OsRb$_{3}$H$_{7}$ [P4$_{2}$/mnm, #136], at 300 kelvin / ML-r2SCAN meta-GGA / 50% thermal conductivity accumulation frequency 34.5 cm-1
SrBa$_{3}$Sb$_{2}$O$_{9}$ [P$\bar{1}$, #2], at 300 kelvin / ML-r2SCAN meta-GGA / 50% thermal conductivity accumulation frequency 63.1 cm-1
ZnAg$_{2}$SiSe$_{4}$ [I$\bar{4}$2m, #121], at 300 kelvin / ML-r2SCAN meta-GGA / 50% thermal conductivity accumulation frequency 41.7 cm-1
AuNa$_{2}$F$_{5}$ [C2/c, #15], at 300 kelvin / ML-r²SCAN+U / 50% thermal conductivity accumulation frequency 38.0 cm-1
Gd$_{3}$K$_{2}$IF$_{14}$ [C2/m, #12], at 300 kelvin / ML-r2SCAN meta-GGA / 50% thermal conductivity accumulation frequency 41.7 cm-1
Cr$_{3}$Ca$_{5}$O$_{12}$Br [P6$_{3}$, #173], at 300 kelvin / ML-r²SCAN+U / 50% thermal conductivity accumulation frequency 46.5 cm-1
SrBa$_{8}$Sb$_{6}$ [R$\bar{3}$, #148], at 300 kelvin / ML-r²SCAN+rVV10 / 50% thermal conductivity accumulation frequency 24.1 cm-1
ZnSr$_{2}$TeO$_{6}$ [P2$_{1}$/c, #14], at 300 kelvin / ML-r²SCAN+U / 50% thermal conductivity accumulation frequency 66.4 cm-1
MgRaF$_{4}$ [Cmc2$_{1}$, #36], at 300 kelvin / ML-r2SCAN meta-GGA / 50% thermal conductivity accumulation frequency 40.7 cm-1
FeTlTe₂ [Fdd2, No. 43], at 300 K / ML-r²SCAN+rVV10 / 50% thermal conductivity accumulation frequency 30.0 cm-1
RhPdNaO$_{4}$ [Imma, #74], at 300 kelvin / ML-r2SCAN meta-GGA / 50% thermal conductivity accumulation frequency 73.3 cm-1
ZnLaCsSe$_{3}$ [Cmcm, #63], at 300 kelvin / ML-r²SCAN+rVV10 / 50% thermal conductivity accumulation frequency 37.9 cm-1